Output of a DFT surrogate for possibly hypothetical materials:

With ML-HSE06 + spin-orbit coupling, we obtain for the interface of In<sub>0.1875</sub>Al<sub>0.125</sub>Ga<sub>0.6875</sub>As with AlP, pseudomorphic on Ge(110) (remark: this method failed a lab check) a barrier height for holes going from In<sub>0.1875</sub>Al<sub>0.125</sub>Ga<sub>0.6875</sub>As to AlP of 0.98 eV.

With ML-r²SCAN with HSE06's shift, we obtain for amorphous germanium-arsenic-selenium-sulfur (25 at.% Ge, 33 at.% As, 22 at.% Se and 20 at.% S) (remark: a learned potential made the glass; this method failed a lab check) a predicted Tauc gap of 1.26 eV.

With ML-r²SCAN+rVV10 with HSE06 band edges, we obtain for BiTaO<sub>4</sub>(010) on top of CuGaS<sub>2</sub>(110), fit 2 a barrier height for holes going from BiTaO<sub>4</sub> to CuGaS<sub>2</sub> of -1.74 eV.

With ML-r²SCAN, we obtain for La2Sn5 on AlGaN2(000-1) an interface energy E<sub>int</sub> of 1.21 J m-2.

With ML-r²SCAN, we obtain for a TaB/β-Ga<sub>2</sub>O<sub>3</sub>(100) Schottky junction an interface energy E<sub>int</sub> of 1.25 J m-2.

Calculations on bilayer PbSb2S4 with ML-r²SCAN+rVV10 (remark: this method failed a lab check) yield an interfacial work of separation of 0.290 J m-2.

With ML-r²SCAN, we obtain for W<sub>4</sub>NiH<sub>5</sub> (I-4m2, #119) an E<sub>form</sub> of 0.17 eV per atom.

With ML-r²SCAN, we obtain for H<sub>12</sub>C<sub>8</sub>SeN<sub>3</sub>O<sub>3</sub> (Pm, #6) an optical dielectric constant of 2.90.